Predictions of a model fitted to DFT for possibly hypothetical materials (not calculations):

Compound & Space group & Case & Functional & Remark & Result \\
\hline
Co3MnO4 & P-43m & - & ML-r2SCAN & - & hole mass 4.7 m_e \\
InxAl1−xAs (x = 0.4375)/In0.3125Al0.25Ga0.4375As0.25P0.75 (substrate: AlP(001)) & - & - & ML-HSE06 with spin–orbit coupling & this method failed a lab check & electron barrier from the first layer into the second 0.19 eV \\
NiAl(110) contact to 1L-α-In2Se3 (tetrahedral In down) & - & - & ML-r²SCAN+rVV10 with HSE06 band edges & this method failed a lab check & electron barrier 0.56 eV \\
TaNi & Pmma & (100) surface & ML-r2SCAN & - & surface energy 2.45 J/m² \\